amorphous Nb78Ca22 oxide by ML-r2SCAN meta-GGA (remark: a learned potential made the glass) -> static dielectric constant 20.7
amorphous Sb38In37Zn25 oxide by ML-r2SCAN meta-GGA (remark: a learned potential made the glass) -> static dielectric constant 15.2
SiC0.721N0.605 glass (mass density 2.590 g cm⁻³) by ML-r2SCAN meta-GGA (remark: a learned potential made the glass) -> static dielectric constant 10.0
Al18.9Si13.7B7.6O44.8N14.9 glass by ML-r2SCAN meta-GGA (remark: a learned potential made the glass) -> static dielectric constant 6.79
amorphous Si67Al25B8 oxynitride with 45% N by ML-r2SCAN meta-GGA (remark: a learned potential made the glass) -> static dielectric constant 6.79
Al21.7Hf20.1O29.1N29.1 glass by ML-r2SCAN meta-GGA (remark: a learned potential made the glass) -> static dielectric constant 16.6
Ga25.6Zr12O62.4 glass by ML-r2SCAN meta-GGA (remark: a learned potential made the glass) -> static dielectric constant 14.8
amorphous Hf50Al36Zr14 oxide by ML-r2SCAN meta-GGA (remark: a learned potential made the glass) -> static dielectric constant 16.3